Estimated by a model fitted to DFT

Compound, Space group, Case, Theory, Result
diamond cubic Si, Fd-3m, N on Si's site next to interstitial Fe, surrogate hybrid DFT (HSE06), pairing energy (energy cost of separating the pair) for neutral defects 1.31 eV
4H-SiC, -, complex of vanadium at the Si position and Ni at an interstitial site, estimated hybrid DFT (HSE06), pairing energy (energy cost of separating the pair) for (vanadium(Si)-Ni(i))•• formed from vanadium(Si)• + Ni(i)• 0.15 eV
monoclinic ZrO2, "P21/c, #14", complex of Y at the Zr position and Li at an interstitial site, ML-predicted hybrid DFT (HSE06), pairing energy (energy cost of separating the pair) for (Y(Zr)-Li(i))• formed from Y(Zr)× + Li(i)• 0.16 eV
HfZrO4, Pc, "P on Zr's site next to interstitial H, an ordered alloy", surrogate hybrid DFT (HSE06), pairing energy (energy cost of separating the pair) for EF at the CBM -1.47 eV
anatase TiO2, I41/amd, S on O's site next to Sc on Ti's site, ML-hybrid DFT (HSE06), pairing energy (energy cost of separating the pair) for (S(O)-Sc(Ti))• formed from S(O)•• + Sc(Ti)′ 0.31 eV
sphalerite (ZnS), -, complex of Mo at the Zn position and a S monovacancy, ML-hybrid DFT (HSE06), pairing energy (energy cost of separating the pair) for (Mo(Zn)-V(S))• formed from Mo(Zn)• + V(S)× 0.91 eV
wurtzite GaN, P63mc, S on N's site next to W on Ga's site, estimated hybrid DFT (HSE06), pairing energy (energy cost of separating the pair) for (S(N)-W(Ga))••• formed from S(N)• + W(Ga)•• -1.2 eV
2H-AlN, -, complex of Cl at an interstitial site and O at an interstitial site, ML-estimated hybrid DFT (HSE06), pairing energy (energy cost of separating the pair) for neutral defects 1.23 eV
zinc-blende CdTe, -, complex of Sc at the Cd position and C at an interstitial site, ML-predicted hybrid DFT (HSE06), pairing energy (energy cost of separating the pair) for EF at midgap 0.32 eV
monoclinic HfO2, P21/c, Be on Hf's site next to interstitial O, ML-estimated hybrid DFT (HSE06), pairing energy (energy cost of separating the pair) for (Be(Hf)-O(i))× formed from Be(Hf)× + O(i)× 1.93 eV
fluorite CaF2, -, complex of Be at the Ca position and Cl at the F position, surrogate hybrid DFT (HSE06), pairing energy (energy cost of separating the pair) for (Be(Ca)-Cl(F))•• formed from Be(Ca)• + Cl(F)• 1.63 eV
Ga1 In1 O4 Zn1, "P2/m, #10", "complex of Y at the In position and Co at an interstitial site, ordered alloy phase", ML-predicted hybrid DFT (HSE06), pairing energy (energy cost of separating the pair) for EF at the CBM 0.12 eV
2H-WSe2, -, complex of P at the Se position and Na at an interstitial site, ML-predicted hybrid DFT (HSE06), pairing energy (energy cost of separating the pair) for (P(Se)-Na(i))× formed from P(Se)′ + Na(i)• 0.53 eV
β-Ga2O3, "C2/m, #12", complex of Ba at the Ga position and Sr at the Ga position, ML-estimated hybrid DFT (HSE06), pairing energy (energy cost of separating the pair) for EF at the CBM -0.02 eV
2H-MoS2, "P63/mmc, #194", complex of Ta at the Mo position and W at the Mo position, ML-hybrid DFT (HSE06), pairing energy (energy cost of separating the pair) for EF at midgap -0.13 eV
hexagonal La2O3, "P-3m1, #164", complex of Ge at the La position and N at the O position, ML-estimated hybrid DFT (HSE06), pairing energy (energy cost of separating the pair) for (Ge(La)-N(O))••••• formed from Ge(La)• + N(O)•••• 0.96 eV
CuAu-I ordered InGaAs2, P-4m2, "Hf on In's site next to interstitial H, an ordered alloy", ML-estimated hybrid DFT (HSE06), pairing energy (energy cost of separating the pair) for EF at the VBM -0.24 eV
zinc-blende GaAs, -, complex of a Ga-on-As antisite defect and Fe at an interstitial site, ML-hybrid DFT (HSE06), pairing energy (energy cost of separating the pair) for (Ga(As)-Fe(i))• formed from Ga(As)× + Fe(i)• 0.72 eV
rutile SnO2, "P42/mnm, #136", complex of B at the Sn position and N at the O position, ML-estimated hybrid DFT (HSE06), pairing energy (energy cost of separating the pair) for neutral defects 0.93 eV
diamond-cubic Ge, -, complex of Bi at a substitutional site and Zn at a substitutional site, ML-predicted hybrid DFT (HSE06), pairing energy (energy cost of separating the pair) for (Bi(Ge)-Zn(Ge))′ formed from Bi(Ge)• + Zn(Ge)′′ 0.8 eV
bixbyite Y2O3, -, complex of Si at the Y position and Sn at the Y position, estimated hybrid DFT (HSE06), pairing energy (energy cost of separating the pair) for (Si(Y)-Sn(Y))× formed from Si(Y)• + Sn(Y)′ 0.85 eV
rock-salt MgO, -, complex of Al at the Mg position and C at the O position, ML-hybrid DFT (HSE06), pairing energy (energy cost of separating the pair) for EF at the VBM -1.84 eV
B4 ZnO, -, complex of S at the O position and Fe at an interstitial site, surrogate hybrid DFT (HSE06), pairing energy (energy cost of separating the pair) for (S(O)-Fe(i))• formed from S(O)× + Fe(i)• 0.06 eV
bixbyite In2O3, Ia-3, "Ti on In's site next to interstitial vanadium (V, which isn't a vacancy)", surrogate hybrid DFT (HSE06), pairing energy (energy cost of separating the pair) for EF at midgap -0.73 eV